Calculated results with some random noise added

{"formula": "HfZrO4", "sg": "Pc", "case": "La on Hf's site next to Si on Hf's site, an ordered alloy", "xc": "approximate HSE06", "remark": "La_Hf–Si_Hf(-1) can rearrange into a lower defect; some electrons of La_Hf–Si_Hf(-3) may be the host's own", "(−3/−1) transition level above the valence band [eV]": 5.25}
{"formula": "baddeleyite-type HfO2", "case": "silicon-aluminum pair (Si_{Hf}–Al_{Hf})", "xc": "approximate HSE06", "remark": "some electrons of Al_Hf–Si_Hf(-3) may be the host's own", "(−3/−1) transition level above the valence band [eV]": 5.15}
{"formula": "wurtzite GaN", "case": "magnesium-beryllium pair (Mg_{Ga}–Be_{Ga})", "xc": "approximate HSE06", "(−2/−1) double acceptor level above the valence band [eV]": 0.74}
{"formula": "h-BN", "sg": "P6_3/mmc", "case": "vacancy-aluminum pair (V_{N}–Al_{B})", "xc": "approximate HSE06", "(0/+1) donor level above the valence band [eV]": 2.8}
{"formula": "diamond cubic Si", "case": "selenium-gold pair (Se_{Si}–Au_{Si})", "xc": "approximate HSE06", "(0/+1) donor level above the valence band [eV]": 0.83}
{"formula": "β-Ga2O3", "case": "hydrogen-vacancy pair (H_{i}–V_{Ga})", "xc": "approximate HSE06", "remark": "the host may rearrange around v_Ga–H_i(+1); v_Ga–H_i can rearrange into a lower defect", "(−1/+1) transition level above the valence band [eV]": 1.21}
{"formula": "low quartz (SiO2)", "case": "lithium-boron pair (Li_{i}–B_{Si})", "xc": "approximate HSE06", "remark": "the host may rearrange around B_Si–Li_i(-2); some electrons of B_Si–Li_i(-2) may be the host's own; B_Si–Li_i(-2) may not be converged", "(−2/0) transition level above the valence band [eV]": 7.51}
{"formula": "monoclinic ZrO2", "sg": "P2_1/c", "case": "yttrium-germanium pair (Y_{Zr}–Ge_{Zr})", "xc": "approximate HSE06", "(−1/0) acceptor level above the valence band [eV]": 1.75}